# Properties predicted by machine learning (not calculations)

With ML-r2SCAN, we obtain for strontium calcium cadmium arsenide (SrCaCdAs$_{2}$) [Cmc2$_{1}$, orthorhombic] a r2SCAN gap without the coupling of 1.1 eV. With ML-r2SCAN, we obtain for ordered Cs$_{4.5}$Na$_{1.5}$AlZn$_{3}$H$_{15}$ [P3, trigonal] a r2SCAN gap without the coupling of 3.8 eV. Calculations on Tl$_{3}$TeF [Pbcn, orthorhombic] with ML-r2SCAN yield a r2SCAN gap without the coupling of 0.8 eV. Calculations on CH$_{3}$Br [Pnma, orthorhombic] with ML-r2SCAN yield a r2SCAN gap without the coupling of 5.0 eV. With ML-r2SCAN, we obtain for yttrium telluride (Y$_{2}$Te$_{3}$) [Imm2, orthorhombic] a r2SCAN gap without the coupling of 0.8 eV. With ML-r2SCAN, we obtain for Fr$_{6}$K$_{4}$Rb$_{8}$Zn$_{6}$O$_{15}$ [C2/m, monoclinic] a r2SCAN gap without the coupling of 1.8 eV. Calculations on K2SrZn2Se4 [P4/nbm] with ML-r2SCAN yield a r2SCAN gap without the coupling of 2.2 eV. Calculations on LiHS$_{2}$O$_{7}$ [P2$_{1}$/c, monoclinic] with ML-r2SCAN yield a r2SCAN gap without the coupling of 6.8 eV. Calculations on NaH2PO4 [P21/m] with ML-r2SCAN yield a r2SCAN gap without the coupling of 6.2 eV. Calculations on CaAg$_{2}$SiS$_{4}$ [I$\bar{4}$2m, tetragonal] with ML-r2SCAN yield a r2SCAN gap without the coupling of 1.5 eV. Calculations on KBiTeO$_{6}$ [P312, trigonal] with ML-r2SCAN yield a r2SCAN gap without the coupling of 2.1 eV. Calculations on KYMgBr6 [P-31c] with ML-r2SCAN yield a r2SCAN gap without the coupling of 4.8 eV. Calculations on InGaSnHgO$_{5}$ [C2/c, monoclinic] with ML-r2SCAN yield a r2SCAN gap without the coupling of 1.0 eV. Calculations on C$_{31}$H$_{41}$MnCuN$_{5}$O [P1, triclinic] with ML-r2SCAN yield a r2SCAN gap without the coupling of 2.1 eV. With ML-r2SCAN, we obtain for TeS7 [P21/c] a r2SCAN gap without the coupling of 1.8 eV. With ML-r2SCAN, we obtain for cesium gadolinium beryllium fluoride (CsGdBeF$_{6}$) [P2$_{1}$/m, monoclinic] a r2SCAN gap without the coupling of 6.7 eV.